Calculated results with some random noise added

Within approximate HSE06, substitutional Mg on the Ga sublattice paired with O replacing a P atom in zinc-blende GaP is found to have a binding energy (positive if they attract) (Mg_Ga(-1) + O_P(-1) → Mg_Ga–O_P(-2)) of 0.46 eV.
The C_N-Ca_Al complex in wurtzite AlN was studied in approximate HSE06, where its complex binding energy, C_N(0) + Ca_Al(0) → C_N–Ca_Al(0) equals 1.06 eV.
Within approximate HSE06, an Y atom occupying a Ge site paired with a V_O vacancy in α-quartz GeO2 (P3121) (remark: a lower state of Y_Ge–v_O(+2) may be missing; Y_Ge can rearrange into a lower defect; the host may rearrange around Y_Ge(+2); a lower state of Y_Ge(+2) may be missing) is found to have a binding energy (positive if they attract) (Fermi level at the host's own trapped hole's level) of 0.27 eV.
A single Mo atom replacing W with the O-on-S substitution as its nearest neighbour in bulk 2H-WS2 was studied in approximate HSE06, where its binding energy (positive if they attract) (Fermi level at the conduction band's bottom) equals -0.09 eV.
Within approximate HSE06, the C_O-Hf_Si complex in α-quartz SiO2 (remark: C_O–Hf_Si(-2) has rearranged away from the named sites) is found to have a binding energy (positive if they attract) (C_O(-2) + Hf_Si(0) → C_O–Hf_Si(-2)) of 1.4 eV.
Ca substituting for Al paired with a Cu atom at an interstitial site in α-Al2O3 was studied in approximate HSE06, where its neutral-state association energy equals 8.02 eV.
The V_O defect paired with W substituting for Hf at nearest-neighbour distance in baddeleyite-type HfO2 was studied in approximate HSE06, where its binding energy with the Fermi level at the host's own trapped hole's level equals -0.82 eV.
Within approximate HSE06, a complex of a Cl_O substitution and Zn replacing a Ga atom in β-Ga2O3 is found to have a neutral complex dissociation energy of 4.37 eV.
Within approximate HSE06, a B_Ga substitution paired with tellurium substituting for arsenic in zinc-blende GaAs (F-43m) is found to have a neutral-state association energy of -0.54 eV.
An extra, interstitial C atom next to interstitial N in 4H-SiC (P63mc) was studied in approximate HSE06 (remark: N_i can rearrange into a lower defect), where its neutral binding energy equals 3.71 eV.
The B_Ga-Zn_Ga pair in wurtzite GaN (P63mc) was studied in approximate HSE06, where its binding energy (positive if they attract) (B_Ga(0) + Zn_Ga(-1) → B_Ga–Zn_Ga(-1)) equals 0.48 eV.
The Pt_Si substitutional defect immediately neighbouring a single Ge atom replacing Si in diamond cubic Si (Fd-3m) was studied in approximate HSE06, where its binding energy (positive if they attract) (Ge_Si(0) + Pt_Si(-1) → Ge_Si–Pt_Si(-1)) equals -0.21 eV.
Within approximate HSE06, the C_N substitutional defect as a nearest neighbour of substitutional Mg on the B site in h-BN (P63/mmc) (remark: C_N–Mg_B(-2) has rearranged away from the named sites) is found to have a pair binding energy for a Fermi level at mid-gap of 0.54 eV.
Within approximate HSE06, the first-neighbour pair formed by a vacancy on the Al sublattice and Te at a site normally held by As in zinc-blende AlAs (F-43m) (remark: v_Al can rearrange into a lower defect) is found to have a binding energy (Fermi level at the conduction band's bottom) of 2.02 eV.
The B_Ge-N_Ge complex in germanium was studied in approximate HSE06, where its energy gain upon B_Ge(-1) + N_Ge(-1) + e⁻ → B_Ge–N_Ge(-3) equals -0.78 eV.
The nearest-neighbour configuration of a single Mg atom replacing Zn and one Al atom in place of a host Ga atom in InGaZnO4 (P2/m) (an ordered alloy) was studied in approximate HSE06, where its binding energy with pair and constituents neutral equals 0.04 eV.